# Estimates from a network trained on simulations (not calculations)

We ran ML-r²SCAN+rVV10 with HSE06 band edges on an Au(001)/AlF₃(101̄0) stack and found that its electron injection barrier is 2.76 eV. When W5Si3 on 3C-SiC(001) is calculated with ML-r2SCAN, the energy per unit interface area is 2.18 J/m². We ran ML-r²SCAN+rVV10 with HSE06 band edges on a Sb(0001)/LiF(001) stack and found that its electron injection barrier is 6.32 eV. We ran ML-HSE06 on WMnNa₃F₁₀(112̄1) (space group P6̄2m) (from the bulk band edges) and found that its VBM depth below vacuum is 6.16 eV. When a N interstitial (Nᵢ) in InCa₁₁P₉ (space group Iba2) is calculated with an ML model of the study of a defect (r²SCAN, against HSE06's band edges) (remark: further charges may be stable), the ΔE_f of the defect at midgap under optimal growth conditions for its formation is 1.79 eV. We ran ML-r²SCAN+U and HSE06 on Tc₂CoBa₄O₁₂ (space group C2/c) and found that its static k value is 23.4. When NiAlLa₁₅Sr₄Sb₁₈ (space group P6₃mc) is calculated with ML-r²SCAN+rVV10, the ΔE_f is -1.36 eV/atom. We ran ML-r²SCAN, quasi-harmonic to first order on Al₅Lu₃O₁₂ garnet and found that its direction-averaged linear expansion coefficient α_L(300 K) computed with the r2SCAN functional is 6.8 10⁻⁶/K. When the Al(Sn) alloy at 550 K is calculated with ML-r2SCAN, the Gibbs free energy of grain boundary segregation is -0.67 eV. When Nb₄BiS₄ (space group I4/m) is calculated with ML-r2SCAN, the predicted band gap E_g is 0.00 eV. When AcLaB2Te3Se3 (space group Pm) is calculated with ML-r2SCAN, the static k value is 14.0. We ran ML-r²SCAN+rVV10 on CdZnI4 (space group I41cd) (remark: without LO-TO splitting) and found that its highest optical phonon frequency at Γ is 202 cm-1.